Approximate values from a learned model for materials that may not exist

At the ML-DFT-HSE06 level, a missing Te atom in cubic Cs<sub>2</sub>Te (space group Fm-3m) (remark: further charges may be stable) shows a donor level (+/0) above E<sub>v</sub> of 2.17 eV.
At the ML-DD-RSH-CAM level, Cl incorporated on the O sublattice in tetragonal TiO<sub>2</sub> (space group P4<sub>2</sub>/mnm) (remark: further charges may be stable) shows a donor level (+/0) above E<sub>v</sub> of 3.49 eV.
At the ML-DFT-HSE06 level, Ni on Be's site in BeZnSn2As4 (space group I-4) (remark: further charges may be stable) shows a donor level (+/0) above E<sub>v</sub> of 0.01 eV.
According to ML-r2SCAN with HSE06 band edges, Y incorporated on the Zr sublattice in monoclinic ZrGe<sub>2</sub>O<sub>6</sub> (space group C2/c) (remark: further charges may be stable) has a donor level (+/0) above E<sub>v</sub> of 0.97 eV.
At the ML-r2SCAN with HSE06 band edges level, C incorporated on the O sublattice in tetragonal Ra<sub>3</sub>SiO<sub>5</sub> (space group I4/mcm) (remark: further charges may be stable) shows a donor level (+/0) above E<sub>v</sub> of 1.32 eV.
According to ML-DD-RSH-CAM, F incorporated on the O sublattice in triclinic Ca<sub>2</sub>TiSnSi<sub>2</sub>O<sub>10</sub> (space group P-1) (remark: further charges may be stable) has a donor level (+/0) above E<sub>v</sub> of 4.86 eV.
At the ML-r2SCAN with HSE06 band edges level, a Cu interstitial in rhombohedral CuRhO<sub>2</sub> (space group R-3m) (remark: further charges may be stable) shows a donor level (+/0) above E<sub>v</sub> of 2.06 eV.
According to ML-DD-RSH-CAM, a S antisite on the Cd site in cubic Cd<sub>4</sub>Te<sub>3</sub>S (space group P-43m) (remark: further charges may be stable) has a donor level (+/0) above E<sub>v</sub> of 0.41 eV.